Q: What does ML-HSE06 + SOC give for In0.1875Ga0.8125As0.1875Sb0.8125/In0.0625Al0.25Ga0.6875As0.1875Sb0.8125 on GaSb(001) (remark: this method failed a lab check)?
A: The conduction-band offset (In0.0625Al0.25Ga0.6875As0.1875Sb0.8125 minus In0.1875Ga0.8125As0.1875Sb0.8125) is 0.28 eV.

Task: estimate the ML-HSE06 + SOC result for the AlAsSb (Sb fraction 0.8125)–Hg0.375Zn0.625S0.5Te0.5 heterointerface, pseudomorphic on InP(001) (remark: this method failed a lab check).
Answer: conduction-band offset (Hg0.375Zn0.625S0.5Te0.5 minus AlAs0.1875Sb0.8125) -0.71 eV

Task: estimate the ML-HSE06 + SOC result for the InAsP (P fraction 0.25)–Cd0.5Mg0.5Se0.6875Te0.3125 heterointerface, pseudomorphic on GaSb(001) (remark: this method failed a lab check).
Answer: conduction-band offset (Cd0.5Mg0.5Se0.6875Te0.3125 minus InAs0.75P0.25) 0.81 eV

Q: What does ML-HSE06 + SOC give for In0.25Al0.6875Ga0.0625P/In0.1875Al0.125Ga0.6875As0.0625P0.9375 on AlAs0.4375P0.5625(001) (remark: this method failed a lab check)?
A: The conduction-band offset (In0.1875Al0.125Ga0.6875As0.0625P0.9375 minus In0.25Al0.6875Ga0.0625P) is 0.30 eV.